Machine-learning estimates, not calculations

Q: What does ML-HSE06 give for the 0 state of diffusing Ni interstitials in Ga2O3 (β-phase)?
A: The rate-limiting migration barrier is 0.33 eV.